Estimated by a model fitted to DFT

According to estimated r2SCAN+rVV10, rhombohedral CrBr3(0001) with a cubic YNi2(111) overlayer (remark: this method failed a lab check: work of separation) has a work of separation of 0.97 J/m². According to estimated r2SCAN+rVV10, Pm-3m FeRh(100) on I-42d AgGaTe2(110) (remark: this method failed a lab check: work of separation) has a work of separation of 2.1 J/m². According to estimated r2SCAN+rVV10, tetragonal SrHBr(001) with a trigonal MgCl2(0001) overlayer has a work of separation of 0.2 J/m². At the estimated r2SCAN+rVV10 level, cubic ZnSe(110) with a cubic TbNiSb(110) overlayer shows a work of separation of 1.07 J/m². At the estimated r2SCAN+rVV10 level, I41/amd MoB(001) on C2/m CoGe(110) shows a work of separation of 4.01 J/m². According to estimated r2SCAN+rVV10, I-42m V3S(100) on P21212 Pd7Se4(110) has a work of separation of 3.15 J/m². At the estimated r2SCAN+rVV10 level, hexagonal WSe2(0001) with a tetragonal Sr4As2O(001) overlayer shows a work of separation of 0.48 J/m². At the estimated r2SCAN+rVV10 level, rhombohedral RbHoO2(10-14) with a tetragonal BaTe3(100) overlayer shows a work of separation of 0.42 J/m². According to estimated r2SCAN+rVV10, tetragonal Si3Ge(210) [diamond structure (310)] with an orthorhombic IrGe(001) overlayer (remark: this method failed a lab check: work of separation) has a work of separation of 2.62 J/m². At the estimated r2SCAN+rVV10 level, orthorhombic CaCl2(110) with a cubic Li3Sb(111) overlayer shows a work of separation of 0.41 J/m². At the estimated r2SCAN+rVV10 level, monoclinic Cu6Sn5(001) with a cubic YH2(111) overlayer shows a work of separation of 1.72 J/m². According to estimated r2SCAN+rVV10, trigonal Hf2N2S(0001) with a rhombohedral B6As(01-12) overlayer has a work of separation of 1.96 J/m². According to estimated r2SCAN+rVV10, hexagonal Ti2InN(0001) with a tetragonal ZrAl3(001) overlayer has a work of separation of 4.01 J/m². At the estimated r2SCAN+rVV10 level, trigonal SiO2(10-11) with a cubic Cu(110) overlayer (remark: this method failed a lab check: work of separation) shows a work of separation of 1.93 J/m². At the estimated r2SCAN+rVV10 level, cubic KHgF3(110) with a cubic ScPtSb(110) overlayer shows a work of separation of 2.66 J/m². According to estimated r2SCAN+rVV10, cubic SrTe(100) with a rhombohedral BaTiF6(10-10) overlayer has a work of separation of 0.34 J/m². At the estimated r2SCAN+rVV10 level, the Y-terminated YB2(0001)/Be(0001) interface (remark: this method has passed no lab check, and failed one on pairs that react) shows a work of separation of 2.78 J/m². At the estimated r2SCAN+rVV10 level, Ce(111) on Ta2O5(110) (B-type pentoxide structure) (remark: this method failed a lab check: a work of adhesion's change between two substrates) shows a work of separation of 2.37 J/m². According to estimated r2SCAN+rVV10, P63/mmc Zr(0001) on I4/mcm Hf2Si(101) has a work of separation of 3.53 J/m². According to estimated r2SCAN+rVV10, tetragonal HfSiO4(100) with a rhombohedral NaErS2(0001) overlayer has a work of separation of 0.42 J/m². At the estimated r2SCAN+rVV10 level, Pm-3m TbMg(100) on Pm-3m TiRu(110) shows a work of separation of 3.1 J/m². At the estimated r2SCAN+rVV10 level, cubic CoAl(100) with a tetragonal TaP(103) overlayer shows a work of separation of 5.02 J/m². At the estimated r2SCAN+rVV10 level, rhombohedral Bi4Te3(10-11) with a hexagonal BN(0001) overlayer shows a work of separation of 0.19 J/m². According to estimated r2SCAN+rVV10, Os(0001) on NbN(001) (rock salt structure) (remark: this method has passed no lab check, and failed one on pairs that react) has a work of separation of 3.81 J/m². At the estimated r2SCAN+rVV10 level, Cmcm ScGe2(001) on Fm-3m Al(111) shows a work of separation of 1.89 J/m². According to estimated r2SCAN+rVV10, C2/c GdNbO4(110) on Pmc21 ScAlN2(100) [wurtzite (11-20)] has a work of separation of 1.63 J/m². At the estimated r2SCAN+rVV10 level, tetragonal CdSnP2(100) with an orthorhombic KAuO2(010) overlayer shows a work of separation of 0.24 J/m². According to estimated r2SCAN+rVV10, orthorhombic In4Te3(010) with a cubic Li3Sb(110) overlayer has a work of separation of 0.56 J/m². At the estimated r2SCAN+rVV10 level, Pm-3m TiTc(100) on P42/mnm GeO2(100) (remark: this method failed a lab check: work of separation) shows a work of separation of 3.93 J/m². According to estimated r2SCAN+rVV10, cubic MgTe2(110) with an orthorhombic HfGeTe4(010) overlayer has a work of separation of 0.21 J/m². At the estimated r2SCAN+rVV10 level, I4/mmm In(001) on Pmc21 AlInN2(110) [wurtzite (10-10)] (remark: this method failed a lab check: work of separation) shows a work of separation of 1.41 J/m². According to estimated r2SCAN+rVV10, P6/mmm MgB2(10-11) on Fm-3m Ir2P(110) has a work of separation of 3.23 J/m².